Estimated by a model fitted to DFT

Calculations on ScAl3N4 (010) [wurtzite (11-20)] on a trigonal germanium dioxide (10-10) substrate with ML-r2SCAN+rVV10 yield a work of separation per unit area of 2.9 J m⁻².

Calculations on RbSmO2 (0001) on a platinum(II) sulfide (100) substrate with ML-r2SCAN+rVV10 yield a work of separation per unit area of 0.9 J m⁻².

With ML-r2SCAN+rVV10, we obtain for hexagonal copper aluminum oxide (10-10) on an indium monosulfide (100) substrate a work of separation per unit area of 0.5 J m⁻².

With ML-r2SCAN+rVV10, we obtain for scandium monosilicide (010) on a Nb5Te4 (100) substrate a work of separation per unit area of 0.7 J m⁻².

Calculations on sodium sulfide (111) on an In6WO12 (0001) substrate with ML-r2SCAN+rVV10 yield a work of separation per unit area of 0.5 J m⁻².

With ML-r2SCAN+rVV10, we obtain for Ce(111) on IrSi(011) (MnP structure) (remark: this method has passed no lab check, and failed one on pairs that react) an interface separation energy of 3.7 J m⁻².

Calculations on R-3m Sb(0001) on R-3m RbHoO2(10-14) with ML-r2SCAN+rVV10 (remark: this method failed a lab check: work of separation) yield a work of separation per unit area of 0.3 J m⁻².

With ML-r2SCAN+rVV10, we obtain for Im-3m Fe(110) on Cmcm Hf3AlN(001) a work of separation per unit area of 3.9 J m⁻².

Calculations on zirconium monotelluride (10-11) on an iron platinum (100) substrate with ML-r2SCAN+rVV10 yield a work of separation per unit area of 3.5 J m⁻².

Calculations on Pm-3n Nb3Au(111) on Pnma SrV2O6(100) with ML-r2SCAN+rVV10 (remark: this method failed a lab check: work of separation) yield a work of separation per unit area of 2.1 J m⁻².

Calculations on KYS2 (0001) on a calcium hydride (001) substrate with ML-r2SCAN+rVV10 yield a work of separation per unit area of 0.2 J m⁻².

Calculations on dinickel germanide (001) on a RbNdS2 (10-14) substrate with ML-r2SCAN+rVV10 (remark: this method failed a lab check: work of separation) yield a work of separation per unit area of 1.2 J m⁻².